These calculated values have been blurred a little, so none is exact

compound, symmetry, case, functional, remark, result
polar orthorhombic HfO2, -, F_O-V_O complex, approximate HSE06, -, E(0/-1) − E_VBM 5.33 eV
α-quartz SiO2, -, nearest-neighbor pair of a Na atom at an interstitial site and substitutional S on the O sublattice, approximate HSE06, -, transition level above valence band (0/-1) 5.5 eV
α-Al2O3, -, C on Al's site next to N on O's site, approximate HSE06, the host may rearrange around C_Al(-2), binding energy (positive if they attract) (C_Al(-2) + N_O(-1) → C_Al–N_O(-3)) 0.83 eV
4H-SiC, P63mc, P replacing a Si atom beside O on the C site, approximate HSE06, -, E_B (neutral) 1.29 eV
β-Si3N4, -, B on the Si sublattice and Ti occupying one Si site side by side, approximate HSE06, -, binding energy with the Fermi level at the valence band's top 0.35 eV
silicon, -, H at an interstitial site and one C atom in an interstitial position on neighbouring sites, approximate HSE06, -, binding energy of the complex formed via C_i(0) + H_i(+1) → C_i–H_i(+1) 1.88 eV
wurtzite AlN, -, C on N's site next to O on N's site, approximate HSE06, -, binding energy of the +2 complex -0.86 eV
HfZrO4, Pc, "Ga on Hf's site next to Y on Hf's site, an ordered alloy", approximate HSE06, -, "-1/-2 level, VBM-referenced 0.89 eV"
monoclinic ZrO2, P21/c, Sc_Zr-Y_Zr complex, approximate HSE06, the host may rearrange around Sc_Zr–Y_Zr(0), neutral binding energy 1.66 eV